Estimates for ideal, clean interfaces

ML-estimated r2SCAN+rVV10 predicts that R-3m HgIn(11-20) on C2/m Pt3Si(11-1) has a work of separation (WoS) of 2.3 J/m^2. ML-estimated r2SCAN+rVV10 gives Sn(100) on N-ended Ti3AlN(001) (antiperovskite type) (remark: this method has passed no lab check, and failed one on pairs that react) an interfacial cleavage energy of 2 J/m^2. ML-estimated r2SCAN+rVV10 gives a LaCuO3(01-12)/orthorhombic BaTiO3(100) junction (remark: this method failed a lab check: work of separation) a work of separation (WoS) of 3.2 J/m^2. ML-estimated r2SCAN+rVV10 predicts that a K2PtCl6(110)/MgAl2Se4(0001) junction has a work of separation (WoS) of 0.2 J/m^2. ML-estimated r2SCAN+rVV10 predicts that a Pt2B(0001)/SrO2(001) junction (remark: this method failed a lab check: work of separation) has a work of separation (WoS) of 0.9 J/m^2. ML-estimated r2SCAN+rVV10 predicts that Pnma SrNbO3(101) on I41/amd Sn(110) has a work of separation (WoS) of 1.3 J/m^2. ML-estimated r2SCAN+rVV10 gives a Sb2TeSe2(0001)/CaMg2Bi2(0001) junction a work of separation (WoS) of 0.4 J/m^2. ML-estimated r2SCAN+rVV10 gives a Ti2AlN(0001)/Na3PaF8(110) junction (remark: this method failed a lab check: work of separation) a work of separation (WoS) of 1.4 J/m^2.